Estimates, from a fitted model

ML-estimated band gap [Cd0.01Ag2Hg0.99I4] = 2.39 electronvolts
Does anyone have the ML-estimated bulk modulus of LiAlZnSb2 handy?
It's 47.7 GPa.
This thesis concerns Li4Mo, which has an ML-estimated formation enthalpy of 0.14 eV/atom.
ML-estimated Vickers hardness of TaIrVMoW is 653 HV at RT.
Update: RbCr0.15Pr0.85Se2 ML-estimated fundamental band gap is 1.3 electronvolts.
<!-- OsSbO (space group P21/c) ML-estimated band gap: 1.10 electronvolts -->
entry: Cs0.2Rb0.8Br | ML-estimated energy gap | 6.3 eV
We study Rb2LiC3Se3O9F9, whose ML-estimated mean atomic volume is 16.19 Å³/atom.
Slide 4: iridium(III) selenide at a glance
ML-estimated enthalpy of formation: -0.42 eV/atom
Meanwhile, the ML-estimated elastic stiffness constant C12 of ReGaRh2 is 224 GPa.
Nominal ML-estimated bandgap of Bi0.8Sb0.2Te0.43S0.56Se0.01: 0.02 eV
If I recall correctly, Gd3Ni2Ge3 has an ML-estimated Debye temperature of 240 K.